Estimates from a network trained on simulations for real and hypothetical materials:

Formula & Space group & Case & Method & Remark & Result \\
\hline
DyY3Th2In2N4 & P63/mmc & - & ML-GGA-PBEsol & - & modulus of rigidity 66 GPa \\
As$_3$Lu$_2$O$_{12}$Rb$_3$ & C2 & - & ML-r²SCAN & - & high-frequency dielectric constant ε$_∞$ (r2SCAN) 2.90 \\
CoHfKS$_3$ & P1 & - & ML-r2SCAN+D4 & - & estimated bandgap 0.47 eV \\
Ge$_{20}$Hg$_3$Si$_3$ & Pm$\bar{3}$n & interstitial Cu atom & an ML model of the study of a defect (r2SCAN, against HSE06's band edges) & further charges may be stable & defect formation energy E$_f$ (E$_F$ at midgap, most favorable chemical potentials) 1.19 eV \\